Properties predicted by machine learning for possibly hypothetical materials (not calculations).

crystal & symmetry & method & hole effective mass mp* [m0] \\
\hline
tetragonal AsCl₅Cs₂ & I4mm & ML-r2SCAN+rVV10 & 2.94 \\
triclinic C₉H₁₄P₄NiS₄ & P1̄ & ML-r2SCAN+rVV10 & 8.1 \\